{"compound": "Li2Mn2Si2O7", "space_group": "Ama2", "method": "ML-r2SCAN+U and HSE06", "static dielectric constant": 8.1}
{"compound": "Ca10Ta2V3Co5O30", "space_group": "Fddd", "method": "ML-r2SCAN+U, with HSE06's ε∞", "static dielectric constant": 40.8}
{"compound": "SrAl2In6Ga4Te29", "space_group": "Cccm", "method": "ML-r2SCAN and r2SCAN+rVV10", "static dielectric constant": 19.8}
{"compound": "sodium silver plutonium chloride NaAgPuCl6", "space_group": "P-31c", "method": "ML-r2SCAN+U+rVV10 and HSE06", "static dielectric constant": 7.1}
{"compound": "Li2Hf8Sn7C5O36", "space_group": "Fmmm", "method": "ML-r2SCAN+U and HSE06", "static dielectric constant": 24.1}
{"compound": "Mn3P2S6", "space_group": "Cmc21", "method": "ML-r2SCAN+rVV10, with PBEsol+U's ε∞", "static dielectric constant": 11.7}
{"compound": "Cu2GeO4", "space_group": "Fd-3m", "method": "ML-PBEsol+U", "static dielectric constant": 11.4}
{"compound": "CdAl2GeAs4", "space_group": "I-4", "method": "ML-r2SCAN and r2SCAN+rVV10", "static dielectric constant": 12.7}
{"compound": "thorium titanium oxide ThTi3O8", "space_group": "Pc", "method": "ML-HSE06", "static dielectric constant": 45.2}
{"compound": "Zn2CeS4", "space_group": "Fd-3m", "method": "ML-r2SCAN and HSE06", "static dielectric constant": 20.6}
{"compound": "thorutite (ThTi2O6)", "method": "ML-HSE06", "static dielectric constant": 33.4}
{"compound": "Ti3ZnCoWO11", "space_group": "C2", "method": "ML-r2SCAN+U and HSE06", "static dielectric constant": 33.9}